Surrogate-model predictions

formula & functional & remark & result \\
\hline
C2/m TiO(001) on P-6m2 NbN(10-10) & ML-estimated r2SCAN+rVV10 & - & work of separation per unit area 2.91 J/m² \\
YZn(100)/AgYTe$_{2}$(100) junction & ML-estimated r2SCAN+rVV10 & this method failed a lab check: work of separation & work of separation per unit area 1.79 J/m² \\
Rh(111)/Te$_{2}$O$_{5}$(001) junction & ML-estimated r2SCAN+rVV10 & this method failed a lab check: work of separation & work of separation per unit area 1.38 J/m² \\
Cu(111) on a VSi$_{2}$(11−21) (C40 structure) substrate & ML-estimated r2SCAN+rVV10 & this method has passed no lab check, and failed one on pairs that react & interface separation energy 3.2 J/m² \\
Im-3m Ir3Ge7(110) on I-42d CuGaTe2(110) & ML-estimated r2SCAN+rVV10 & this method failed a lab check: work of separation & work of separation per unit area 1.49 J/m² \\
P-6m2 LiPd(10-11) on I4/mmm TiAl3(001) & ML-estimated r2SCAN+rVV10 & - & work of separation per unit area 3.17 J/m² \\
Zr$_{3}$Te(110)/Hf$_{2}$S(0001) junction & ML-estimated r2SCAN+rVV10 & - & work of separation per unit area 3.93 J/m² \\
TaSi$_{2}$(0001)/Be(0001) junction & ML-estimated r2SCAN+rVV10 & - & work of separation per unit area 3.07 J/m² \\
SrHBr(001)/BeO(10-10) junction & ML-estimated r2SCAN+rVV10 & - & work of separation per unit area 0.56 J/m² \\
Ag(001) on a HfC(110) (rock salt structure) substrate & ML-estimated r2SCAN+rVV10 & this method has passed no lab check, and failed one on pairs that react & interface separation energy 2.45 J/m² \\
Ru(10-11)/Mo$_{2}$C(111) junction & ML-estimated r2SCAN+rVV10 & - & work of separation per unit area 4.84 J/m² \\
Fdd2 Au2O3(010) on P21/m Y2S3(10-1) & ML-estimated r2SCAN+rVV10 & - & work of separation per unit area 1.7 J/m² \\
NiSb$_{2}$(010)/YGe(010) junction & ML-estimated r2SCAN+rVV10 & - & work of separation per unit area 1.79 J/m² \\
TbMg(110)/Zn$_{2}$PN$_{3}$(100) junction & ML-estimated r2SCAN+rVV10 & this method failed a lab check: work of separation & work of separation per unit area 2.27 J/m² \\
HfB$_{2}$(11-20)/cubic La(111) junction & ML-estimated r2SCAN+rVV10 & - & work of separation per unit area 3.39 J/m² \\
Fm-3m Cu(111) on I-42d AgInS2(101) & ML-estimated r2SCAN+rVV10 & this method failed a lab check: work of separation & work of separation per unit area 1.46 J/m² \\
MoGe$_{2}$(001)/Dy$_{2}$O$_{2}$Te(101) junction & ML-estimated r2SCAN+rVV10 & this method failed a lab check: work of separation & work of separation per unit area 1.33 J/m² \\
PbSe(100)/rhombohedral CuAlO$_{2}$(11-20) junction & ML-estimated r2SCAN+rVV10 & - & work of separation per unit area 0.65 J/m² \\
Cd(0001) on a CaMoO$_{4}$(001) (scheelite structure) substrate & ML-estimated r2SCAN+rVV10 & this method failed a lab check: a work of adhesion's change between two substrates & interface separation energy 0.38 J/m² \\
Sr$_{3}$As$_{4}$(010)/Cu$_{2}$MgSiS$_{4}$(010) junction & ML-estimated r2SCAN+rVV10 & - & work of separation per unit area 0.59 J/m² \\
ZrSi(111)/hexagonal GaN(10-10) junction & ML-estimated r2SCAN+rVV10 & this method failed a lab check: work of separation & work of separation per unit area 2.09 J/m² \\
ZrN(100)/ZrS$_{2}$(0001) junction & ML-estimated r2SCAN+rVV10 & this method failed a lab check: work of separation & work of separation per unit area 1.59 J/m² \\
Co$_{2}$FeGa(100)/CuAu(001) junction & ML-estimated r2SCAN+rVV10 & - & work of separation per unit area 4.52 J/m² \\
Cu$_{2}$SnTe$_{3}$(010)/GaF$_{3}$(10-14) junction & ML-estimated r2SCAN+rVV10 & this method failed a lab check: work of separation & work of separation per unit area 0.48 J/m² \\
Mo(110)/RbHoSe$_{2}$(10-14) junction & ML-estimated r2SCAN+rVV10 & this method failed a lab check: work of separation & work of separation per unit area 1.41 J/m² \\
Pnma Cr3C(001) on Im-3m Ta(100) & ML-estimated r2SCAN+rVV10 & - & work of separation per unit area 5.26 J/m² \\
Pm-3m LaZn(111) on P213 CoSi(111) & ML-estimated r2SCAN+rVV10 & - & work of separation per unit area 3.05 J/m² \\
AuSn$_{4}$(001)/hexagonal BN(0001) junction & ML-estimated r2SCAN+rVV10 & this method failed a lab check: work of separation & work of separation per unit area 0.3 J/m² \\
AgMg(110) on a Ta$_{2}$O$_{5}$(100) (B-type pentoxide structure) substrate & ML-estimated r2SCAN+rVV10 & this method failed a lab check: a work of adhesion's change between two substrates & interface separation energy 1.13 J/m² \\
I41/amd Mo2N(001) on Fm-3m Ar(100) & ML-estimated r2SCAN+rVV10 & this method failed a lab check: work of separation & work of separation per unit area 0.26 J/m² \\
P-3m1 Pr2O2Se(0001) on R-3m NaErS2(0001) & ML-estimated r2SCAN+rVV10 & - & work of separation per unit area 0.55 J/m² \\
Na(110)/NaScO$_{2}$(10-14) junction & ML-estimated r2SCAN+rVV10 & this method failed a lab check: work of separation & work of separation per unit area 0.31 J/m² \\